Estimates, from a fitted model

# ML-estimated band gap [electron volts]; ML-estimated Debye temperature [kelvin]; ML-estimated bulk modulus [GPa]
CsSe is 2.04 123 13.7
LaH6P3O9 is 7.87 360 33.5
As4N3Br11 (No. 146) is 2.72 125 10.3
Zn0.97Co0.03S is 3.56 339 77
NdNbSe4 is 1.00 227 67
Ag2In2SiS6 is 2.41 222 39.9
La5Se8 is 1.69 250 70
AgLa4SbSe9 is 1.65 219 55